Surrogate-model predictions

2H-molybdenum(IV) sulfide (P63/mmc), S vacancy defect neighboring Mo-site Al / surrogate HSE (remark: shallow levels aren't counted) / transition level above valence band (-1/-2) 0.46 eV
LaAlO3 (R-3c), Ge migration by the interstitial mechanism, rhombohedral, charge +2 / estimated r²SCAN / migration barrier 1.46 eV
aluminum nitride, diffusion of N-site Br via N vacancies, q=-1 / ML-r²SCAN / migration barrier 4.78 eV
hexagonal boron nitride, K interstitial neighboring B-site Al / surrogate HSE / binding energy (positive if they attract) (between neutral defects) 1.91 eV
gallium(III) phosphide, P-site Se neighboring Ga-site In / estimated HSE / binding energy (positive if they attract) (between neutral defects) 0.03 eV
anatase (titania), Li interstitial neighboring a Ti antisite on the O site / ML-HSE (remark: shallow levels aren't counted) / transition level above valence band (+3/+2) 3.14 eV
cubic boron arsenide, native B interstitial neighboring B-site Ca / ML-estimated HSE (remark: shallow levels aren't counted) / transition level above valence band (0/-1) 1.7 eV
rutile stannic oxide, Fe_i diffusion, q=0 / estimated r²SCAN / migration barrier 0.37 eV
cubic yttrium(III) oxide, O-site F neighboring O-site C / estimated HSE (remark: shallow levels aren't counted) / transition level above valence band (0/-1) 3.32 eV
cubic diamond (carbon), substitutional Sb neighboring substitutional Ga / estimated HSE (remark: shallow levels aren't counted) / transition level above valence band (+2/+1) 1.31 eV
monoclinic zirconium oxide, Zr-site Re neighboring O-site N / estimated HSE / binding energy (positive if they attract) (N_O(+5) + Re_Zr(+3) → N_O–Re_Zr(+8)) -2.27 eV
monoclinic hafnium dioxide, F interstitial neighboring a C interstitial / estimated HSE (remark: shallow levels aren't counted) / transition level above valence band (-3/-4) 5.62 eV
silicon, substitutional Sb neighboring substitutional Ag / ML-predicted HSE / binding energy (positive if they attract) (Fermi level at the conduction band's bottom) 1.09 eV
HZO (Pc), O antisite on the Hf site neighboring Hf-site Ge, ordered mixed crystal / surrogate HSE / binding energy (positive if they attract) (between neutral defects) 0.63 eV
calcium fluoride (Fm-3m), vanadium interstitial neighboring a H interstitial / ML-HSE (remark: shallow levels aren't counted) / transition level below conduction band (+2/+1) 4.86 eV
3C-silicon carbide, diffusion of C-site Ta via C vacancies, q=0 / ML-predicted HSE / migration barrier 5.5 eV